## PbZr0.75Ti0.25O3/KTa0.75Sb0.25O3 interface, coherently strained to (001)-oriented Ba0.5Pb0.5SnO3
an ML model of a dielectric-dependent hybrid with spin–orbit coupling results
remark: this method failed a lab check
E_c(KTa0.75Sb0.25O3) - E_c(PbZr0.75Ti0.25O3): -0.41 eV